crystal  symmetry  system  theory  remark  result
K10O3Br4  P-6  substitutional Cl on the O site (Cl_O), at the chemical potential limit most favorable to the defect  ML-r2SCAN with HSE06 band edges  further charges may be stable  midgap formation energy 0.35 eV
ordered Ba9Na2Te4.5Se1.5S6  P2  substitutional Tm on the Ba site (Tm_Ba), at the chemical potential limit most favorable to the defect  ML-r2SCAN+rVV10 with HSE06 band edges  further charges may be stable  midgap formation energy 0.88 eV
MgBeSn2P4  I-4  substitutional N on the P site (N_P), at the chemical potential limit most favorable to the defect  ML-r2SCAN with HSE06 band edges  further charges may be stable  midgap formation energy 2.05 eV
barium zirconium sulfide  Pnma  H at an interstitial site (H_i), at the chemical potential limit most favorable to the defect  ML-r2SCAN+rVV10 with HSE06 band edges  further charges may be stable  midgap formation energy 0.60 eV
TbErLi2Se4  Cmm2  Li-on-Tb antisite (Li_Tb), at the chemical potential limit most favorable to the defect  ML-r2SCAN with HSE06 band edges  further charges may be stable  midgap formation energy 0.36 eV
ordered LiTa0.5Nb0.5O3  R3  substitutional Te on the Ta site (Te_Ta), at the chemical potential limit most favorable to the defect  ML-r2SCAN with HSE06 band edges  further charges may be stable  midgap formation energy 0.06 eV
LiAl3SnSb2  Imm2  vacancy on the Sb sublattice (V_Sb), at the chemical potential limit most favorable to the defect  ML-r2SCAN+rVV10 with HSE06 band edges  further charges may be stable  midgap formation energy 2.57 eV
Cu2ZnGeSe2S2  Pmn21  substitutional Li on the Zn site (Li_Zn), at the chemical potential limit most favorable to the defect  ML-r2SCAN with HSE06 band edges  further charges may be stable  midgap formation energy 0.00 eV
Ni5Mn2O8  Immm  Ni on Mn's site, in the growth that favours it most  ML-r2SCAN with HSE06 band edges  further charges may be stable  midgap formation energy 0.38 eV
LiSrB3S6  Cc  Mg on Li's site  an ML model of the study of a defect (r2SCAN, against HSE06's band edges)  further charges may be stable  ΔH_f of the defect at E_F = E_VBM + E_g/2 in its most favorable growth limit 0.85 eV
Ta2O5  C2/c  Ti on Ta's site, in the growth that favours it most  ML-r2SCAN with HSE06 band edges  further charges may be stable  midgap formation energy 0.53 eV
Ca3Hf3FeS12  Pnma  H at an interstitial site (H_i)  an ML model of the study of a defect (r2SCAN, against HSE06's band edges)  further charges may be stable  ΔH_f of the defect at E_F = E_VBM + E_g/2 in its most favorable growth limit 0.87 eV
As2SeTe2  P21/c  vacancy on the As sublattice (V_As), at the chemical potential limit most favorable to the defect  ML-r2SCAN+rVV10 with HSE06 band edges  further charges may be stable  midgap formation energy 0.99 eV
CaCdSi2P4  I-4  Si self-interstitial (Si_i), at the chemical potential limit most favorable to the defect  ML-r2SCAN+rVV10 with HSE06 band edges  further charges may be stable  midgap formation energy 2.34 eV
silicon carbide  F-43m  substitutional Rh on the Si site (Rh_Si)  an ML model of the study of a defect (r2SCAN, against HSE06's band edges)  further charges may be stable  ΔH_f of the defect at E_F = E_VBM + E_g/2 in its most favorable growth limit 4.26 eV
ordered Ga0.25Al0.75P  P-43m  substitutional Cr on the Al site (Cr_Al)  an ML model of the study of a defect (r2SCAN, against HSE06's band edges)  further charges may be stable  ΔH_f of the defect at E_F = E_VBM + E_g/2 in its most favorable growth limit 1.62 eV